## cubic Ca4Se3S (space group P-43m, No. 215)
ML-r2SCAN results
optical reflectivity at photon energies below Eg: 0.096

## hexagonal CaOHCl (space group P6_3mc, No. 186)
ML-r²SCAN and r²SCAN+rVV10 results
optical reflectivity at photon energies below Eg: 0.0621

## CsMgBr3 (space group Pm-3m)
ML-r²SCAN and r²SCAN+rVV10 results
optical reflectivity at photon energies below Eg: 0.083

## orthorhombic Ti3SrBaO8 (space group Cmcm, No. 63)
ML-r2SCAN results
optical reflectivity at photon energies below Eg: 0.152

## orthorhombic BAuO3 (space group Pbcm, No. 57)
ML-r2SCAN results
optical reflectivity at photon energies below Eg: 0.129

## Sr2(HF2)(PF6)F2 (space group P-1)
ML-r²SCAN and r²SCAN+rVV10 results
optical reflectivity at photon energies below Eg: 0.0317

## monoclinic ZrAc2O6H2 (space group C2/c, No. 15)
ML-r2SCAN results
optical reflectivity at photon energies below Eg: 0.104

## hexagonal K8GeO6 (space group P6_3cm, No. 185)
ML-HSE06 results
optical reflectivity at photon energies below Eg: 0.0551

## tetragonal Be2Zn2HgTe5 (space group I-4m2, No. 119)
ML-r²SCAN and r²SCAN+rVV10 results
optical reflectivity at photon energies below Eg: 0.234

## orthorhombic NbTiKO5 (space group Pnma, No. 62)
ML-r²SCAN+rVV10 and HSE06 results
optical reflectivity at photon energies below Eg: 0.106

## triclinic HfScAuO5 (space group P1, No. 1)
ML-r²SCAN and HSE06 results
optical reflectivity at photon energies below Eg: 0.137

## triclinic TiCoF3 (space group P1, No. 1)
ML-HSE06 results
optical reflectivity at photon energies below Eg: 0.083

## monoclinic Sn2MnSr2O8 (space group C2/m, No. 12)
ML-r²SCAN+U and HSE06 results
optical reflectivity at photon energies below Eg: 0.102

## orthorhombic Nb3Ni2CsO10 (space group Cmm2, No. 35)
ML-r2SCAN results
optical reflectivity at photon energies below Eg: 0.134

## rhombohedral In2ZnSe2S2 (space group R-3m, No. 166)
ML-HSE06 results
optical reflectivity at photon energies below Eg: 0.178

## orthorhombic Al2LiPS2 (space group Pnnm, No. 58)
ML-HSE06 results
optical reflectivity at photon energies below Eg: 0.141

## K3C6O2N8H (space group C2/c)
ML-HSE06 results
optical reflectivity at photon energies below Eg: 0.0492

## pyrochlore Ru2Lu2O7
ML-PBEsol+U results
optical reflectivity at photon energies below Eg: 0.221

## monoclinic Al4SrRaSi4O16 (space group P2_1/m, No. 11)
ML-r2SCAN results
optical reflectivity at photon energies below Eg: 0.0572

## monoclinic Nb2Ca2O7 (space group C2/m, No. 12)
ML-HSE06 results
optical reflectivity at photon energies below Eg: 0.082

## monoclinic Ga2Ta2PoGeO12 (space group P2_1/c, No. 14)
ML-r²SCAN+U and HSE06 results
optical reflectivity at photon energies below Eg: 0.138

## cubic IrGeTe (space group P2_13, No. 198)
ML-HSE06 results
optical reflectivity at photon energies below Eg: 0.376

## CeMg2Pt3Rh4O16 (space group I41/a)
ML-HSE06 results
optical reflectivity at photon energies below Eg: 0.213

## CsLi2CuF7 (space group Cm)
ML-r2SCAN results
optical reflectivity at photon energies below Eg: 0.087

## orthorhombic Nb3Be4Ba2N9 (space group Cmc2_1, No. 36)
ML-r2SCAN results
optical reflectivity at photon energies below Eg: 0.179

## monoclinic Sn2Co3Fe6C4O21 (space group P2_1/m, No. 11)
ML-r2SCAN results
optical reflectivity at photon energies below Eg: 0.131

## rhombohedral RuMgF6 (space group R-3, No. 148)
ML-r2SCAN results
optical reflectivity at photon energies below Eg: 0.0558

## triclinic Rb5AgBIrF13 (space group P-1, No. 2)
ML-PBEsol+U results
optical reflectivity at photon energies below Eg: 0.0495

## monoclinic BaSr2O6 (space group C2/m, No. 12)
ML-r2SCAN results
optical reflectivity at photon energies below Eg: 0.083

## triclinic WAg2F8 (space group P-1, No. 2)
ML-r²SCAN+U+rVV10 and HSE06 results
optical reflectivity at photon energies below Eg: 0.0604

## monoclinic IrNa3F7 (space group Cm, No. 8)
ML-PBEsol+U results
optical reflectivity at photon energies below Eg: 0.0468

## triclinic Ge2MoF8 (space group P-1, No. 2)
ML-r²SCAN+U+rVV10 and HSE06 results
optical reflectivity at photon energies below Eg: 0.0637